Machine-learning estimates, not calculations

R-3m RbLuO2(0001) on P63mc ZnO(0001)A
functional: ML-r2SCAN+rVV10
interfacial work of separation: 0.82 J/m²

P6/mmm BaAg5(10-10) on P42/mnm MgF2(100)
functional: ML-r2SCAN+rVV10
remark: this method failed a lab check: work of separation
interfacial work of separation: 0.61 J/m²